formula, symmetry, theory, remark, result
Cr₃GaSe₆, P3m1, ML-r²SCAN, -, plasma frequency 0.45 eV
"CdSe/AlGaAs (56.25% Al) interface, strained to GaAs (001)", -, ML-HSE06 with spin–orbit coupling, this method failed a lab check, hole barrier from the first layer into the second -0.37 eV
1L-SnSe₂ in contact with Mo (100), -, ML-r2SCAN+rVV10 with HSE06 band edges, this method failed a lab check, electron barrier 0.29 eV
"amorphous SnO₂-ZrO₂-SiO₂ (23 mol% ZrO₂ and 14 mol% SiO₂, balance SnO₂)", -, ML-r2SCAN with HSE06's shift, a learned potential made the glass; this method failed a lab check, estimated Tauc gap 3.32 eV